Learned estimates of DFT results for known or invented materials (not simulated directly).

With ML-DFT-HSE06, we obtain for a B5 Mg1 O10 Tb1(110) slab (#14) (from the bulk band edges) (remark: 4f levels left out) an electron affinity χ of 0.84 eV.
Calculations on a Cl1 La3 O8 Sn2(100) slab (#62) (from the bulk band edges) with ML-DFT-HSE06 yield an electron affinity χ of 2.30 eV.
With ML-DFT-r2SCAN, we obtain for a B4 La1 O12 Y3(11-23) slab (#155) (from the bulk band edges) an electron affinity χ of 1.29 eV.
With ML-r2SCAN+rVV10, we obtain for a Ba1 Se3 Th1(100) slab (#62) (from the bulk band edges) an electron affinity χ of 4.04 eV.
Calculations on the (010) surface of NaLuHfZrTiO8 (P-1) (from the bulk band edges) with ML-DFT-HSE06 yield an electron affinity χ of 2.54 eV.
With ML-DFT-HSE06, we obtain for a F2 Ni1(111) slab (#205) (from the bulk band edges) an electron affinity χ of 3.19 eV.
Calculations on an Ag1 Au3 Ca3 Cs2 Se9(001) slab (#2) (from the bulk band edges) with ML-DFT-HSE06 yield an electron affinity χ of 2.48 eV.
Calculations on a Cu2 Mn1 S4 Si1(120) slab (#31) (from the bulk band edges) with ML-DFT-r2SCAN yield an electron affinity χ of 3.53 eV.
Calculations on a Ba2 Se5 W1(101) slab (#62) (from the bulk band edges) with ML-DFT-HSE06 yield an electron affinity χ of 4.00 eV.
Calculations on an In7 O12 Sc1(110) slab (#15) (from the bulk band edges) with ML-DFT-r2SCAN yield an electron affinity χ of 4.34 eV.
With ML-r2SCAN+rVV10, we obtain for an ordered GaAs0.25P0.75(100) slab (#215) (from the bulk band edges) an electron affinity χ of 3.44 eV.
With ML-DFT-r2SCAN, we obtain for the (1-10) surface of Ba6Ga2O3N4 (P-1) (from the bulk band edges) an electron affinity χ of 0.70 eV.
Calculations on a Ba1 Dy2 O5 Pd1(310) slab (#127) (from the bulk band edges) with ML-DFT-r2SCAN (remark: 4f levels left out) yield an electron affinity χ of 1.52 eV.
Calculations on a Nb1 Rb2 Zn4(101) slab (#62) (from the bulk band edges) with ML-r2SCAN+rVV10 yield an electron affinity χ of 2.11 eV.
Calculations on an antifluorite K2Te(110) slab (from the bulk band edges) with ML-r2SCAN+rVV10 yield an electron affinity χ of 1.86 eV.
Calculations on a Mn1 Se4 Y2(111) slab (#227) (from the bulk band edges) with ML-r2SCAN+rVV10 yield an electron affinity χ of 3.49 eV.